{"formula": "GeO2", "sg": "Pbcn", "case": "Li_i", "xc": "ML-r2SCAN, against HSE06's band edges", "deepest defect energy level (above the VBM or below the CBM, whichever is closer) [eV]": 0.259}
{"formula": "MgZnSi2As4", "sg": "I-4", "case": "B_Si", "xc": "ML-r2SCAN, against HSE06's band edges", "deepest defect energy level (above the VBM or below the CBM, whichever is closer) [eV]": 0.270}
{"formula": "HfGeO4", "sg": "Cmmm", "case": "Al_i", "xc": "ML-r2SCAN, against HSE06's band edges", "deepest defect energy level (above the VBM or below the CBM, whichever is closer) [eV]": 0.53}
{"formula": "ordered Sb2Se0.75S2.25", "sg": "P-1", "case": "H_i", "xc": "ML-r2SCAN+rVV10, against HSE06's band edges", "deepest defect energy level (above the VBM or below the CBM, whichever is closer) [eV]": 0.50}
{"formula": "Bi2O2(SO4)", "sg": "C2/c", "case": "interstitial H", "xc": "ML-r2SCAN, against HSE06's band edges", "deepest defect energy level (above the VBM or below the CBM, whichever is closer) [eV]": 0.77}
{"formula": "Cu2CdGeSeS3", "sg": "Cm", "case": "B_i", "xc": "ML-r2SCAN, against HSE06's band edges", "deepest defect energy level (above the VBM or below the CBM, whichever is closer) [eV]": 0.59}
{"formula": "LuVO4", "sg": "P2/c", "case": "interstitial F", "xc": "ML-r2SCAN, against HSE06's band edges", "deepest defect energy level (above the VBM or below the CBM, whichever is closer) [eV]": 1.63}
{"formula": "TiSnO4", "sg": "Cmmm", "case": "Bi_Ti", "xc": "ML-r2SCAN, against HSE06's band edges", "deepest defect energy level (above the VBM or below the CBM, whichever is closer) [eV]": 1.10}
{"formula": "Be4Cd8Se3S9", "sg": "P-1", "case": "O_i", "xc": "ML-r2SCAN, against HSE06's band edges", "deepest defect energy level (above the VBM or below the CBM, whichever is closer) [eV]": 0.86}
{"formula": "ordered In0.5Ga0.5Sb", "sg": "P-4m2", "case": "Sn_Sb", "xc": "ML-r2SCAN+rVV10, against HSE06's band edges", "deepest defect energy level (above the VBM or below the CBM, whichever is closer) [eV]": 0.079}
{"formula": "MgInF3", "sg": "Pm-3m", "case": "H_i", "xc": "ML-r2SCAN+rVV10, against HSE06's band edges", "deepest defect energy level (above the VBM or below the CBM, whichever is closer) [eV]": 1.54}
{"formula": "LaVO4", "sg": "I4_1/amd", "case": "Ca_La", "xc": "ML-r2SCAN, against HSE06's band edges", "deepest defect energy level (above the VBM or below the CBM, whichever is closer) [eV]": 0.87}
{"formula": "Fr2Ga2As2O7", "sg": "Imm2", "case": "Si_As", "xc": "ML-r2SCAN, against HSE06's band edges", "deepest defect energy level (above the VBM or below the CBM, whichever is closer) [eV]": 1.83}
{"formula": "layered perovskite Ca3Ti2O7", "case": "Mg_Ti", "xc": "ML-r2SCAN, against HSE06's band edges", "deepest defect energy level (above the VBM or below the CBM, whichever is closer) [eV]": 1.15}
{"formula": "Cu2SiSe3", "sg": "P1", "case": "Be_i", "xc": "ML-r2SCAN, against HSE06's band edges", "deepest defect energy level (above the VBM or below the CBM, whichever is closer) [eV]": 0.55}
{"formula": "YCu2ScTe2Se2", "sg": "P3m1", "case": "F_i", "xc": "ML-r2SCAN, against HSE06's band edges", "deepest defect energy level (above the VBM or below the CBM, whichever is closer) [eV]": 0.166}
{"formula": "BeBaSi2As4", "sg": "I-4", "case": "vanadium dopant on a Si site", "xc": "ML-r2SCAN, against HSE06's band edges", "deepest defect energy level (above the VBM or below the CBM, whichever is closer) [eV]": 0.440}
{"formula": "MgBeSn2As4", "sg": "I-4", "case": "interstitial Mn", "xc": "ML-r2SCAN+rVV10, against HSE06's band edges", "deepest defect energy level (above the VBM or below the CBM, whichever is closer) [eV]": 0.374}
{"formula": "ordered Ga0.875In0.125As", "sg": "F-43m", "case": "Ge_As", "xc": "ML-r2SCAN, against HSE06's band edges", "deepest defect energy level (above the VBM or below the CBM, whichever is closer) [eV]": 0.159}
{"formula": "KMg3Pd(AsO4)3", "sg": "C2/c", "case": "P_O", "xc": "ML-r2SCAN, against HSE06's band edges", "deepest defect energy level (above the VBM or below the CBM, whichever is closer) [eV]": 1.41}
{"formula": "TiSn7O16", "sg": "Immm", "case": "Te on Sn's site", "xc": "ML-r2SCAN, against HSE06's band edges", "deepest defect energy level (above the VBM or below the CBM, whichever is closer) [eV]": 1.11}
{"formula": "Y2(SO4)3", "sg": "Pbcn", "case": "Mo_Y", "xc": "ML-r2SCAN, against HSE06's band edges", "deepest defect energy level (above the VBM or below the CBM, whichever is closer) [eV]": 3.21}
{"formula": "Bi2MoO6", "sg": "Aea2", "case": "Pb on Bi's site", "xc": "ML-r2SCAN, against HSE06's band edges", "deepest defect energy level (above the VBM or below the CBM, whichever is closer) [eV]": 1.06}
{"formula": "ordered InSb0.125As0.875", "sg": "F-43m", "case": "Hf_Sb", "xc": "ML-r2SCAN, against HSE06's band edges", "deepest defect energy level (above the VBM or below the CBM, whichever is closer) [eV]": 0.102}